These calculated values have been blurred a little, so none is exact.

With approximate r2SCAN+rVV10 with HSE06 band edges, the p-type SBH for tetragonal Sn (101) on cubic K₃AuO (110) (remark: this method failed a lab check: a barrier's change between two metals on one substrate) is about 0.9 eV.
According to approximate r2SCAN with HSE06 band edges, the p-type SBH for TiH2 on β-Ga2O3(001) (remark: this method failed its lab check) equals about 4.4 eV.
The approximate r2SCAN with HSE06 band edges prediction for the p-type SBH of a-Al₂O₃ covered by BiLa (remark: a learned potential made the glass; doubtful) is 5.1 eV.
Approximate r2SCAN with HSE06 band edges p-type SBH for a-HfO₂ covered by Os₃Lu (remark: a learned potential made the glass; doubtful): about 4.91 eV.
Here the p-type SBH for Co on top of InAlAs₂ (110) (remark: this method failed a lab check: a barrier's change between two contacts on one III–V crystal; this method failed a lab check: a barrier's change between two nitrides or other such compounds on Si or Ge) is given by approximate r2SCAN with HSE06 band edges as about 0.82 eV.
At the approximate r2SCAN with HSE06 band edges level, the p-type SBH for Zr₂Ni on top of BAs (001) (remark: this method failed its lab check) is about 0.69 eV.
Within the approximate r2SCAN with hybrid band edges approximation, the ΔEv (barrier for holes) for amorphous Zn0.9Al0.1O1.05 on GaN (remark: a learned potential made the glass) takes the value about 0.54 eV.
Within the approximate r2SCAN+rVV10 with HSE06 band edges approximation, the p-type SBH for Pm-3m PdCu3(111) on P63/m AcBr3(10-10) (remark: this method failed a lab check: a barrier's change between two metals on one substrate) takes the value about 2.95 eV.
System: single-layer antimonene/AuIn₂ (111) (remark: this method failed a lab check: a barrier's change between two contacts, against spectra); functional: approximate r2SCAN+rVV10 with HSE06 band edges; p-type SBH: 0.64 eV.
We report the approximate r2SCAN with HSE06 band edges p-type SBH for Eu on BP(001) (remark: this method failed a lab check: a barrier's change between two contacts on one III–V crystal; this method failed a lab check: a barrier's change between two nitrides or other such compounds on Si or Ge) as about 0.35 eV.
[approximate r2SCAN+rVV10 with HSE06 band edges] The p-type SBH for P63/mmc Zr3Al3C5(0001) on P-4m2 AlInAs2(112) [zincblende (110)] (remark: this method failed a lab check: a barrier's change between two metals on one substrate) is 0.43 eV.
Within the approximate r2SCAN with hybrid band edges approximation, the ΔEv (barrier for holes) for the a-Ta₀.₆Al₀.₄O₂.₁/SiGe insulator-semiconductor interface (remark: a learned potential made the glass; this method failed its lab check) takes the value about 4.0 eV.
